Estimates for ideal, clean interfaces

We ran estimated r2SCAN+rVV10 on a film of Rh(001) on TiO2-terminated BaTiO3(001) (cubic perovskite structure) (remark: this method failed a lab check: a work of adhesion's change between two substrates) and found that its W_sep is 1.9 J m-2.
When trigonal Ni2In3(10-10) on orthorhombic Ta5B6(010) is calculated with estimated r2SCAN+rVV10, the W_sep is 4 J m-2.
When body-centered cubic W(100) on wurtz-stannite AgCd2GaS4(100) is calculated with estimated r2SCAN+rVV10 (remark: this method failed a lab check: work of separation), the W_sep is 2.8 J m-2.
When cubic Ir(100) on rhombohedral KErS2(10-14) is calculated with estimated r2SCAN+rVV10 (remark: this method failed a lab check: work of separation), the W_sep is 1.6 J m-2.
We ran estimated r2SCAN+rVV10 on cubic Fe4N(100) on hexagonal ScB2(11-20) and found that its W_sep is 4.8 J m-2.
We ran estimated r2SCAN+rVV10 on orthorhombic PdSi(011) on orthorhombic AuSn4(001) and found that its W_sep is 1.7 J m-2.
When B1 HoAs(100) on tetragonal ZrS(001) is calculated with estimated r2SCAN+rVV10, the W_sep is 0.7 J m-2.
When orthorhombic ScGe(010) on cubic SnTe(110) is calculated with estimated r2SCAN+rVV10 (remark: this method failed a lab check: work of separation), the W_sep is 1.1 J m-2.
We ran estimated r2SCAN+rVV10 on F-43m GaSb(100) on R-3 ZnTiO3(0001) and found that its W_sep is 0.9 J m-2.
We ran estimated r2SCAN+rVV10 on P63/mmc Ru2B3(10-12) on I4/mmm Gd2BiO2(101) and found that its W_sep is 2.3 J m-2.
We ran estimated r2SCAN+rVV10 on hexagonal CaIn2P2(0001) on orthorhombic SrGa2Te4(010) and found that its W_sep is 0.8 J m-2.
We ran estimated r2SCAN+rVV10 on cubic Co2MnSi(111) on hexagonal Pt2B(0001) and found that its W_sep is 3.9 J m-2.
When cubic RbBr(100) on cubic C(110) is calculated with estimated r2SCAN+rVV10, the W_sep is 0.4 J m-2.
When Fm-3m Rb2Se(110) on Pnma YScO3(100) is calculated with estimated r2SCAN+rVV10, the W_sep is 1 J m-2.
When trigonal SrMg2N2(0001) on SiC(110) (F-43m) is calculated with estimated r2SCAN+rVV10, the W_sep is 2.4 J m-2.
We ran estimated r2SCAN+rVV10 on I4/mcm Ir3Si(001) on Fd-3m NdPt2(110) and found that its W_sep is 4 J m-2.
When cubic ScSe(100) on cubic Mo3Ge(100) is calculated with estimated r2SCAN+rVV10, the W_sep is 2.1 J m-2.
We ran estimated r2SCAN+rVV10 on I4/mmm In(110) on Pm-3m PrHg(111) and found that its W_sep is 1.9 J m-2.
When cubic ScSb(100) on hexagonal PdTe(10-10) is calculated with estimated r2SCAN+rVV10, the W_sep is 0.7 J m-2.
When orthorhombic BaNb2O6(010) on monoclinic ScNbO4(110) is calculated with estimated r2SCAN+rVV10, the W_sep is 0.9 J m-2.
We ran estimated r2SCAN+rVV10 on orthorhombic KCuO2(010) on hexagonal GaN(10-10) and found that its W_sep is 0.5 J m-2.
We ran estimated r2SCAN+rVV10 on P-3m1 SrMg2Bi2(0001) on R-3m RbLuSe2(10-14) and found that its W_sep is 0.7 J m-2.
When P-421m BaSe3(100) on R-3m Sb2Te2Se(0001) is calculated with estimated r2SCAN+rVV10, the W_sep is 0.3 J m-2.
When tetragonal Sn(110) on cubic LaH2(110) is calculated with estimated r2SCAN+rVV10, the W_sep is 1.4 J m-2.